Estimates, from a fitted model

For each compound: ML-estimated Debye temperature [kelvin]; ML-estimated tensile modulus [gigapascals]; ML-estimated average atomic volume [Å³]; ML-estimated enthalpy of formation ΔH_f [eV/atom]; ML-estimated thermal conductivity κ [W/mK]
Fe1.42Rh0.58: 370 173 13.00 -0.10 41.3
ScCoSn: 360 145 18.09 -0.56 4.50
I4/mcm Zr2Ni0.31Fe0.69: 250 79 18.87 -0.24 8.4
Y7Pd3: 200 47.2 26.5 -0.62 1.12
Ir0.9P0.798Ta0.042Se: 370 263 16.54 -0.71 12.1
Ge4Rh6O: 330 190 13.82 -0.64 8.7
RuGaTe4: 200 64 26.1 -0.35 2.01
NiTe3: 210 71 24.2 -0.19 17.4
ErPdGe: 270 140 18.72 -1.02 13.0
P4/mbm Mn2.66Rh5B1.8O0.2: 360 222 12.32 -0.44 15.0
R-3 Ba3Ni2: 120 18.8 37.1 -0.06 0.90
Al18Mg3Fe2: 480 127 16.56 -0.13 19.3
ScPd2: 290 142 16.46 -0.84 33.0
Fm-3m Co0.98Pt0.02: 450 214 11.24 0.00 118
Ba0.92Ni4Sb9.1Sn2.9: 260 108 23.4 -0.32 13.1
SrGe4Au9: 150 58 18.55 -0.18 13.5
Eu0.2Pt0.8: 230 193 18.25 -0.61 21.9
PtBiClO3: 240 85 15.87 -0.94 2.30
Ta2Fe2O7: 430 184 11.40 -2.52 3.10
Ta0.45Sc0.55N: 600 473 10.65 -1.85 38.7
Ba3In(BO3)3: 370 99 13.73 -2.92 2.20
CsGeP: 210 39.1 30.9 -0.41 1.61
In0.2Sn0.8Te: 180 54 31.6 -0.31 1.99
Pr2NbGa3O10: 430 154 12.72 -2.89 1.51
PbBi1.88Sb0.12Te4: 160 50.0 33.3 -0.23 1.03
Co2CuAs2: 320 143 13.51 -0.22 13.3
TaCu0.08Pt0.92Si: 310 224 14.91 -0.69 6.0
Pna21 CaGeN2: 510 159 13.36 -0.84 12.4
Ca2Cr6C7: 630 258 10.53 -0.19 10.0
CeFe4Sn12: 270 116 21.0 -0.15 5.00
FeAsSe1.5S1.5: 230 42.0 21.7 -0.32 2.54
FeAg2GeS2Se2: 210 48.0 22.5 -0.35 0.51